Machine-learning estimates, not calculations

At the ML-r²SCAN level, migration of the vanadium interstitial in zircon-type ZrSiO₄ (q=+3) shows a migration barrier of 0.59 eV.